These calculated values have been blurred a little, so none is exact.

For a S-for-O substitution complexed with a F interstitial (S_O–F_i) in α-quartz SiO2 (remark: S_O–F_i(+3) can rearrange into a lower defect; S_O–F_i(+3) may not be converged; the host may rearrange around S_O–F_i(+3); S_O(+2) may not be converged; the host may rearrange around S_O(+2); F_i(+1) can rearrange into a lower defect; F_i can rearrange into a lower defect), we find the approximate hybrid DFT (HSE06) binding energy (positive if they attract) (S_O(+2) + F_i(+1) → S_O–F_i(+3)) to be about 2.19 eV.
System: a Sc-for-Hf substitution complexed with a missing O atom (Sc_Hf–V_O) in HfZrO4 (Pc, monoclinic, chemically ordered alloy); functional: approximate DFT (r2SCAN); binding energy (positive if they attract) (Sc_Hf(-1) + v_O(+2) → Sc_Hf–v_O(+1)): 0.84 eV.
Based on approximate PBE0, the binding energy (positive if they attract) (F_O(+1) + N_O(-1) → F_O–N_O(0)) for a F-for-O substitution complexed with a N-for-O substitution (F_O–N_O) in alpha-Al2O3 is estimated at about 0.5 eV.
Approximate DFT (r2SCAN) predicts the binding energy (positive if they attract) (Mg_Hf(-2) + Zr_Hf(0) → Mg_Hf–Zr_Hf(-2)) for a Mg-for-Hf substitution complexed with a Zr-for-Hf substitution (Mg_Hf–Zr_Hf) in o-HfO2 (Pca21, orthorhombic) to be 0.23 eV.
The predicted binding energy (positive if they attract) (Na_Zn(-1) + H_i(+1) → Na_Zn–H_i(0)) for a Na-for-Zn substitution complexed with a H interstitial (Na_Zn–H_i) in cubic ZnS, using approximate hybrid DFT (HSE06), is 0.7 eV.
Our approximate PBE0 estimate of the binding energy (positive if they attract) (C_O(+6) + H_i(+1) → C_O–H_i(+7)) for C on O's site next to interstitial H in monoclinic ZrO2 (P21/c) (remark: C_O–H_i(+7) may not be converged; C_O(+6) may not be converged) is about -0.3 eV.
System: a C-for-As substitution complexed with a C-for-As substitution (C_As–C_As) in GaAs; functional: approximate hybrid DFT (HSE06); binding energy (positive if they attract) (Fermi level at the conduction band's bottom): -0.28 eV.
Modelling a substitutional B dopant complexed with a Cu interstitial (B_Si–Cu_i) in Si with approximate hybrid DFT (HSE06), one finds that the binding energy (positive if they attract) (Fermi level at the conduction band's bottom) is 0.41 eV.
Checked the approximate hybrid DFT (HSE06) binding energy (positive if they attract) (Fermi level at the conduction band's bottom) for a H interstitial complexed with a native O interstitial (H_i–O_i) in quartz (SiO2) (P3221, trigonal) and got about -1.29 eV.
We report the approximate PBE0 binding energy (positive if they attract) (Ge_Si(0) + v_N(-2) → Ge_Si–v_N(-2)) for a Ge-for-Si substitution complexed with a missing N atom (Ge_Si–V_N) in β-Si3N4 (P63/m, hexagonal) as about 1.83 eV.
We report the approximate DFT (r2SCAN) binding energy (positive if they attract) (Al_Si(-1) + Zr_Si(0) → Al_Si–Zr_Si(-1)) for Al on Si's site next to Zr on Si's site in alpha-quartz SiO2 (P3221) as about 0.10 eV.
The approximate DFT (r2SCAN) binding energy (positive if they attract) (Se_As(+1) + Si_Ga(+1) → Se_As–Si_Ga(+2)) for a Se-for-As substitution complexed with a Si-for-Ga substitution (Se_As–Si_Ga) in GaAs is -0.74 eV.
Based on approximate hybrid DFT (HSE06), the binding energy (positive if they attract) (Ba_Hf(+1) + Sn_Hf(0) → Ba_Hf–Sn_Hf(+1)) for a Ba-for-Hf substitution complexed with a Sn-for-Hf substitution (Ba_Hf–Sn_Hf) in m-HfO2 (remark: the host may rearrange around Ba_Hf–Sn_Hf(+1); a lower state of Ba_Hf–Sn_Hf(+1) may be missing; the host may rearrange around Ba_Hf(+1); a lower state of Ba_Hf(+1) may be missing) is estimated at 1.03 eV.
With exchange and correlation described by approximate PBE0, the binding energy (positive if they attract) (Mo_In(+2) + N_O(0) → Mo_In–N_O(+2)) for a Mo-for-In substitution complexed with a N-for-O substitution (Mo_In–N_O) in cubic In2O3 is 1.91 eV.
